Estimated by a model fitted to DFT

ML-HSE06 predicts that the +3 state of interstitially diffusing Sb in BeO (wurtzite) has a migration barrier of 2.62 eV.

ML-predicted r2SCAN gives the S_F–V_F complex in the -2 charge state in CaF2 [Fm-3m] (fluorite-type) a migration barrier of 2.68 eV.

estimated HSE06 predicts that the interstitial S atom [0] in YOF (rhombohedral) has a migration barrier of 1.08 eV.

ML-predicted r2SCAN predicts that I_N + V_N complex with charge +3 in BN (zinc-blende) has a migration barrier of 7.03 eV.

ML-predicted r2SCAN predicts that Pd on interstitial sites [+1] in Ge [Fd-3m] (diamond-cubic) has a diffusion barrier of 0.11 eV.

ML-estimated r2SCAN predicts that Pd in interstitial configuration in the +2 charge state in AlN [P63mc] (wurtzite) has a long-range migration barrier of 1.53 eV.

surrogate r2SCAN predicts that interstitial Ru atoms [+1] in zinc-blende ZnSe has an energy barrier for diffusion (excluding formation) of 0.61 eV.

ML-estimated r2SCAN gives Mn migration by the vacancy mechanism in ZnO [P63mc] (wurtzite, on Zn's site, paired with a vacancy of Zn, charge -1) a hopping barrier for long-range diffusion of 1.23 eV.

ML-estimated r2SCAN predicts that S migration by the interstitial mechanism in ZrO2 [P21/c] (monoclinic, charge 0) has a rate-limiting migration barrier of 1.88 eV.

estimated r2SCAN predicts that N_int(+2) in SiC (4H) has an activation energy for migration of 2.17 eV.

estimated r2SCAN predicts that migration of interstitial cobalt in AlAs [F-43m] (zinc-blende, charge +3) has an energy barrier for diffusion (excluding formation) of 1.28 eV.

ML-estimated r2SCAN predicts that Sc interstitial carrying total charge +3 in Y2O3 (bixbyite) has a migration enthalpy of 1.71 eV.